Machine-learning estimates for possibly hypothetical materials

When YAsO4 (I41/amd) is calculated with ML-r2SCAN (remark: without LO-TO splitting), the highest optical phonon frequency at Γ is 895 cm-1.